# Machine-learning estimates for real and hypothetical materials

compound; space group; case; method; ionization energy [eV]
Li2HfSe3; C2/m; (001) surface; ML-r2SCAN+rVV10; 4.36